Machine-learning estimates.

| Formula | Space group | Case | Method | Energy to exchange two nearby atoms [eV] |
|---|---|---|---|---|
| Sr2Au12Ru7 | P-6 | Au and Ru on each other's sites, charge: 0 | ML-DFT-r2SCAN | 0.0 |
| ThNi$_{3}$Si$_{2}$ | C2/m | Ni–Th antisite pair, charge: 0 | ML-DFT-r2SCAN | 4.2 |
| HfZr$_{3}$C$_{3}$ | Pm-3m | C–Zr antisite pair, charge: 0 | ML-DFT-r2SCAN | 12.4 |
| strontium gallium aluminum selenide SrGaAlSe4 | P4/nbm, No. 125 | (Al_Ga + Ga_Al) defect complex, charge: 0 | ML-r2SCAN+rVV10 | 0.1 |
| Sr$_{3}$La$_{2}$Si$_{3}$As$_{5}$O$_{2}$ | Fm-3 | As–Si antisite pair, charge: 0 | ML-DFT-r2SCAN | 1.8 |
| Zn$_{3}$CaFe$_{2}$O$_{8}$ | R-3m | Zn–Fe antisite pair, charge: 0 | ML-r2SCAN+U | 0.3 |
| In$_{4}$SnGeS$_{8}$ | R3m | Sn–In antisite pair, charge: 0 | ML-r2SCAN+rVV10 | -0.3 |
| CaBe$_{7}$O$_{8}$ | P3m1 | Ca–Be antisite pair, charge: 0 | ML-DFT-r2SCAN | 2.7 |